Estimates, from a fitted model

Columns: ML-estimated dielectric constant; ML-estimated band gap [electron-volts]; ML-estimated thermal conductivity [W/mK]
GeBr<sub>3.8</sub>Cl<sub>0.2</sub> | 4.56, 4.02, 0.69
Ba1.004Si2Mg0.9427Mn0.003Zn0.0393Fe0.011O6 | 8.0, 4.98, 2.57
Al<sub>0.96</sub>Ga<sub>0.04</sub>P | 9.8, 2.50, 33.5
Cs<sub>2</sub>Sb<sub>8</sub>O<sub>13</sub> | 12.5, 3.03, 1.45
SrSn<sub>0.89</sub>Al<sub>0.11</sub>O<sub>3</sub> | 19.0, 4.34, 3.57
Y<sub>2</sub>SiTeO<sub>4</sub> | 13.9, 2.69, 2.97
ScErTe<sub>3</sub> | 20.5, 0.52, 1.04
V<sub>2</sub>Rb<sub>2</sub>S<sub>3</sub>O<sub>12</sub> | 7.0, 2.30, 1.83
Sr2CdGe2O7 (space group P-421m) | 9.5, 4.45, 2.10
HfMoSe6Sr2 | 25.1, 0.78, 0.74
CaHo2O4 | 20.7, 5.50, 2.22
NaBeSi3HS8 | 7.0, 4.18, 1.57
SnAl<sub>2</sub>Nd<sub>2</sub>O<sub>8</sub> | 14.9, 4.90, 2.54
MgCa<sub>2</sub>Ge<sub>2</sub>O<sub>7</sub> | 12.8, 5.49, 2.35
TlErBr<sub>3</sub>Cl | 11.4, 4.11, 0.489
Zn<sub>0.8</sub>Cd<sub>0.2</sub>P<sub>2</sub>Si | 11.2, 2.15, 12.3
V4SnO8 (space group F-43m) | 17.1, 0.72, 4.09
Mo<sub>4</sub>Bi<sub>2</sub>SO<sub>14</sub> | 23.9, 2.44, 1.46
Fe<sub>3</sub>La<sub>3</sub>O<sub>12</sub>Yb<sub>2</sub> | 28.9, 2.62, 3.39
Ba<sub>2</sub>GeO<sub>4</sub> | 14.3, 5.10, 2.17
Mo<sub>2</sub>FeK<sub>2</sub>H<sub>4</sub>O<sub>10</sub> | 7.3, 2.29, 1.48
PbGeCeO<sub>6</sub> | 19.1, 2.63, 3.98
VSrLiO<sub>4</sub> (space group #148) | 9.9, 3.53, 2.56
Cu<sub>0.93</sub>Fe<sub>0.07</sub>O | 13.2, 1.49, 4.48
Mg<sub>0.95</sub>Ba<sub>0.05</sub>F<sub>2</sub> | 5.9, 11.68, 8.3
NH<sub>4</sub>AlW<sub>2</sub>Se<sub>8</sub> | 8.3, 1.75, 1.65
HfZnSe3 | 22.6, 1.41, 1.48
Nd2Tl4Si3O11 | 17.6, 3.78, 1.28
Ga<sub>2</sub>Zn<sub>2</sub>CdO<sub>6</sub> | 9.6, 3.13, 11.8
Li<sub>4</sub>Na<sub>4</sub>P<sub>2</sub>CO<sub>9</sub> | 7.3, 6.21, 1.79
Ni<sub>2</sub>Nd<sub>3</sub>As<sub>3</sub>O<sub>14</sub> | 12.4, 3.86, 2.71
Cd<sub>0.9</sub>Zn<sub>0.1</sub>As<sub>2</sub> (space group #98) | 17.3, 1.01, 1.98